BiSnTaS6 [P-31c] / ML-r2SCAN / G 20.7 GPa
NaLiCu2S2O9 [Pm] / ML-r2SCAN+U / G 30.8 GPa
Ra2ThScGaAu7 [Amm2] / ML-r2SCAN / G 20.6 GPa
V10Co5Ag6Ir5Rh4 [Cm] / ML-r2SCAN / G 72 GPa